Source of all values: a machine-learned model estimating the named method's output, not calculations or measurements. Some random noise has been added.

Property: bulk-to-interface transfer energy (dopant energy at the best interface site minus that in the semiconductor); system: an interstitial Co atom at the interface between Hf5Ge3 and Ge(111) (remark: an idealized interface); ML-r2SCAN value: about -2.38 eV.
Next is Te at a site normally held by O and Bi at a site normally held by Sc on neighbouring sites in Sc2O3 (Ia-3) (remark: all defects neutral), where ML-HSE06 puts the binding energy at about 0.6 eV.
Evaluating the defect-pair binding energy (all species neutral, positive for attraction) for a complex of substitutional In on the Ge site and a single O atom replacing Ge at nearest-neighbour separation in SiGe, ordered as zinc blende (the real alloy is random) with ML-HSE06 gives 0.81 eV.
The ML-HSE06 functional places the defect-pair binding energy (all species neutral, positive for attraction) for one vanadium atom in place of a host Ge atom paired with S occupying one Ge site at nearest-neighbour distance in SiGe, ordered as zinc blende (the real alloy is random) at 1.20 eV.
For an interstitial Ni atom at an interface site in the Ru/Ge(001) stack (remark: an idealized interface), we find the ML-r2SCAN segregation energy per atom (most stable interface position minus a position inside the semiconductor) to be -1.5 eV.
This section concerns Ag(001) in contact with rock salt-type TiN(110) across an interface containing 9.2e14 atoms/cm² of N (remark: not checked against measurements), whose work of separation (relaxed, with the impurity staying on whichever surface gives the lower energy) in ML-r2SCAN is about 1.1 J/m².
System: an interstitial Na atom next to substitutional Se on the Si site in SiGe, ordered as zinc blende (the real alloy is random) (remark: all defects neutral); functional: ML-HSE06; binding energy: about 0.5 eV.
